Estimated by a model fitted to DFT

[ML-estimated HSE06] β-Si3N4 in P63/m, complex of boron substituting for silicon and niobium replacing a silicon atom: binding energy (positive if they attract) (B_Si(-1) + Nb_Si(-1) → B_Si–Nb_Si(-2)) = -0.15 eV
[ML-estimated HSE06] monoclinic HfO2, complex of a vacancy left by a missing Hf atom and interstitial N at nearest-neighbour separation: energy gain upon v_Hf(-4) + N_i(-3) → v_Hf–N_i(-7) = -1.14 eV
[ML-predicted HSE06] bulk hexagonal BN, nearest-neighbour pair of an interstitial B atom and the Lu_B substitutional defect: binding energy (positive if they attract) (Lu_B(0) + B_i(-2) → Lu_B–B_i(-2)) = 2.05 eV
[surrogate HSE06] wurtzite GaN, Al_Ga-La_Ga pair: complex binding energy for total charge +1 = 0.1 eV
[ML-predicted HSE06] α-Al2O3 in R-3c, Re on Al's site next to W on Al's site: binding energy (positive if they attract) (Re_Al(+1) + W_Al(+2) → Re_Al–W_Al(+3)) = -0.44 eV
[ML-HSE06] zinc-blende GaAs, V_As-Ni_i complex: pair binding energy at total charge 0 = 1.24 eV
[ML-estimated HSE06] cubic Y2O3 in Ia-3, O substituting for Y next to a Se_O substitution: complex binding energy for total charge +1 = 2.02 eV
[ML-predicted HSE06] zircon-type HfSiO4, nearest-neighbor pair of a Fe atom at an interstitial site and a missing O atom: neutral complex dissociation energy = 1.2 eV
[ML-predicted HSE06] 2H-MoS2 in P63/mmc, extra, interstitial C atom next to a Li interstitial: neutral complex dissociation energy = 1.13 eV
[estimated HSE06] β-Ga2O3, one O atom in an interstitial position immediately neighbouring interstitial Li: binding energy (positive if they attract) (between neutral defects) = 1.56 eV
[ML-estimated HSE06] Si2N2O in Cmc21, vacancy of Si next to interstitial Cu: binding energy for all-neutral constituents = 6.03 eV
[estimated HSE06] Hf0.5Zr0.5O2 in hafnia's polar orthorhombic form, with Hf and Zr in alternate (001) planes, Ba on Zr's site next to Be on Hf's site: binding energy for all-neutral constituents = 2.5 eV
[ML-predicted HSE06] rhombohedral perovskite LaAlO3, single Ti atom replacing La paired with the Nb_Al substitutional defect at nearest-neighbour distance: Fermi-level-dependent binding energy at mid-gap = 0.14 eV
[ML-predicted HSE06] fluorite CeO2, Ca_Ce substitution next to a C_i interstitial: binding energy (positive if they attract) (between neutral defects) = 4.77 eV
[estimated HSE06] bixbyite Sc2O3, Be on Sc's site next to In on Sc's site: complex binding energy, Be_Sc(-1) + In_Sc(0) → Be_Sc–In_Sc(-1) = 0.16 eV
[estimated HSE06] quartz-type GeO2, one O atom in an interstitial position and a vacant Ge site on neighbouring sites: binding energy (Fermi level at the conduction band's bottom) = -2.16 eV
[ML-HSE06] wurtzite AlN, molybdenum atom occupying an aluminum site paired with an extra, interstitial chromium atom: binding energy of the pair in charge state +4 = -1.63 eV
[surrogate HSE06] bulk 2H-WS2, substitutional Mg on the W sublattice paired with a K interstitial: binding energy (positive if they attract) (Fermi level at mid-gap) = 1.28 eV
[estimated HSE06] 4H-SiC, first-neighbour pair formed by Al at a site normally held by Si and Pd on the C sublattice: binding energy for E_F pinned at the conduction band's bottom = -0.67 eV
[ML-predicted HSE06] SiGe, ordered as zinc blende (the real alloy is random), Ga on Si's site next to interstitial Fe: complex binding energy for total charge +1 = 0.44 eV
[ML-HSE06] crystalline InGaZnO4, with Ga and Zn ordered in rows, complex of Sb replacing an In atom and Ta at a Zn site: binding energy of the neutral pair = -0.42 eV
[estimated HSE06] alpha-quartz SiO2 in P3221, P on Si's site next to interstitial Na: binding energy of the neutral pair = 3.72 eV
[surrogate HSE06] monoclinic ZrO2, Y on the Zr sublattice as a nearest neighbour of a vacancy left by a missing Zr atom: binding energy evaluated at mid-gap = -0.5 eV
[ML-HSE06] diamond (C), interstitial beryllium beside a Ti_C substitution: stabilization energy of the pair in Ti_C(0) + Be_i(+1) → Ti_C–Be_i(+1) = 0.54 eV